compound & space group & method & estimated energy gap [eV] \\
\hline
NaInSe2 & P2 & ML-DD-r2SCANH with spin-orbit coupling & 2.70 \\
Na$_2$HgSiSe$_3$S & P$\bar{4}$m2 & ML-DFT-HSE06 & 1.99 \\